# Estimates from a network trained on simulations for possibly hypothetical materials

Calculations on WZr29N36 [F222, orthorhombic] with ML-OFR2 yield a formation enthalpy of -1.74 eV atom⁻¹.